Surrogate-model predictions

When a ZrGe(001) (Pnma)/PtSi(011) (Pnma) junction is calculated with ML-predicted r²SCAN+rVV10, the work of separation per unit area is 2.1 J m⁻².
When a PdAs2(110) (Pa-3)/CrO2(100) (P42/mnm) junction is calculated with ML-predicted r²SCAN+rVV10, the work of separation per unit area is 1.26 J m⁻².
We ran ML-predicted r²SCAN+rVV10 on a ZrB2(0001) (P6/mmm)/BP(110) (F-43m) junction (remark: this method failed a lab check: work of separation) and found that its work of separation per unit area is 3.75 J m⁻².
We ran ML-predicted r²SCAN+rVV10 on a BaNbO3(110) (Pm-3m)/ScVO4(101) (I41/amd) junction (remark: this method failed a lab check: work of separation) and found that its work of separation per unit area is 1.51 J m⁻².
We ran ML-predicted r²SCAN+rVV10 on a MgPSe3(0001) (R-3)/MgO2H2(0001) (P-3m1) junction and found that its work of separation per unit area is 0.23 J m⁻².
We ran ML-predicted r²SCAN+rVV10 on an Er(0001) (P63/mmc)/InGaN2(010) (Pmc21) [wurtzite (10-10)] junction (remark: this method failed a lab check: work of separation) and found that its work of separation per unit area is 3.39 J m⁻².
We ran ML-predicted r²SCAN+rVV10 on the C-terminated Ti3AlC(001)–Re(0001) interface (remark: this method has passed no lab check, and failed one on pairs that react) and found that its interface separation energy is 4.52 J m⁻².
When a SrTa2O6(100) (Pnma)/Ca3WO6(10-1) (P21/c) junction is calculated with ML-predicted r²SCAN+rVV10, the work of separation per unit area is 2.09 J m⁻².